These calculated values have been blurred a little, so none is exact

| Formula | Space group | System | Functional | Binding energy (positive if they attract) (between neutral defects) [eV] |
|---|---|---|---|---|
| HfSiO4 | I41/amd | Ti_Hf-H_i pair | approximate HSE06 | 3.04 |